Surrogate-model predictions

Calculations on Pnma TaVO5(101) grown on I4_1/amd TiO2(101) with ML-predicted r2SCAN+rVV10 yield an ideal work of separation of 0.44 J/m2.
With ML-predicted r2SCAN+rVV10, we obtain for Fm-3m Cs2SnCl6(100) grown on Pna2_1 ZnSiN2(010) an ideal work of separation of 0.29 J/m2.